{"compound": "ScNiGa2 on AlN(0001)", "method": "ML-r²SCAN", "specific interfacial energy [J/m2]": 1.64}